Predictions of a model fitted to DFT for known or invented materials (not simulated directly).

Formula & Symmetry & System & Functional & Remark & Result \\
\hline
rhombohedral MgNiF$_{6}$ & R$\bar{3}$ & - & ML-r²SCAN & - & compression modulus 45 GPa \\
rhombohedral La$_{8}$Sc$_{2}$FeCo$_{7}$Pd$_{14}$ & R3 & - & ML-r²SCAN & - & formation energy per atom -0.5 eV/atom \\
monoclinic Y$_{3}$HfN$_{4}$ & C2/m & (31$\bar{2}$) surface plane & ML-r²SCAN & - & workfunction 1.7 eV \\
fluorite-structured SrF$_{2}$ (111) with a Sr (111) overlayer & - & - & ML-r²SCAN+rVV10 & this method failed a lab check & ideal work of separation (W$_{sep}$) 0.4 J/m² \\